We used a machine-learned model to estimate what the named method would give for every value below; these are not calculations or measurements. Some random noise has been added.

We report the ML-predicted r2SCAN+rVV10 impurity-modified work of separation for nickel(001) in contact with yttrium orthosilicate (-111) across an interface containing 5.3e14 B atoms per square centimetre (remark: this method failed a lab check: a work of adhesion's change between two substrates) as 1.7 J/m^2.
For the interface between chromium(110) and niobium monoxide (110) containing 8.0e14 S atoms per square centimetre (remark: not checked against measurements), ML-predicted r2SCAN gives the work of adhesion (energy per area to part the interface into relaxed surfaces, leaving the impurity where the energy is lower) as 1.94 J/m^2.
Our ML-predicted HSE06 estimate of the binding energy Eb (isolated defects minus complex) for neutral pair from neutral constituents for the complex formed by a S-on-P substitution and an interstitial O atom in ZB indium monophosphide is 0.7 eV.
Evaluating the complex binding energy (neutral defects, positive = bound) for the Mn-vacancy pair (Mnᵢ–V_Zr) in monoclinic ZrO₂ (P2₁/c) with ML-predicted HSE06 gives 9.57 eV.
The ML-predicted HSE06 functional places the E_b (neutral defects, isolated defects minus complex) for an Al substitutional on Si adjacent to a Br substitutional on Ge (AlSi–BrGe) in zincblende Si₀.₅Ge₀.₅ (chemically ordered alloy) at 1.9 eV.
Question: For the W_i defect attached to a single S2V defect in diamond-cubic Ge (Fd-3m), what is the trap binding energy (last interstitial only, all species neutral, positive if trapped) in ML-predicted HSE06? Answer: about 2.2 eV.
The short answer is that the ML-predicted HSE06 E_b (energy cost of separating the pair) for neutral defects for an Ag substitutional on Ti complexed with a Zr substitutional on Ti (Ag_Ti–Zr_Ti) in tetragonal SrTiO₃ is 0.05 eV.
System: an interface between YGe (CrB type) and germanium(100) containing interstitial Zr (remark: an idealized interface); functional: ML-predicted r2SCAN; segregation energy per atom (most stable interface position minus a position inside the semiconductor): -0.6 eV.
For one Cr atom in an interstitial position held at a vacancy decorated with four B on adjacent substitutional sites in diamond cubic Si (Fd-3m), the ML-predicted HSE06 interstitial detachment energy (cost of moving the added interstitial far from the cluster, all species neutral) is about 2.4 eV.
At the ML-predicted HSE06 level, the pair binding energy for neutral defects (energy cost of separating the pair) for a boron substitutional on germanium complexed with a chlorine interstitial in tetragonal germanium(IV) oxide is 3.7 eV.
With ML-predicted r2SCAN, the segregation energy (energy change on moving the dopant from inside the semiconductor to its most stable interface site) for the Cr_i defect at the buried interface of erbium-covered silicon(110) (remark: an idealized interface) is about -1.90 eV.
